Properties predicted by machine learning for real and hypothetical materials:

Task: estimate the ML-DD-RSH-CAM result for a Dy substitutional on Ru in Ru3Al2Si3 (space group P-1) (remark: further charges may be stable; 4f levels left out).
Answer: trap level E_t − E_v (0/-) 0.17 eV

Q: What does ML-r²SCAN+rVV10 give for magnesium indium selenide (MgIn2Se4) (space group P-1, No. 2)?
A: The ΔE_f is -0.89 eV/atom.

Task: estimate the ML-DFT-r2SCAN result for a (001)-oriented surface of SrCa(O2)(OH)2 (space group P2/m, No. 10).
Answer: VBM depth below vacuum 3.89 eV

Task: estimate the ML-DFT-r2SCAN result for La3AsO3 (space group R-3, No. 148).
Answer: B_0 81 GPa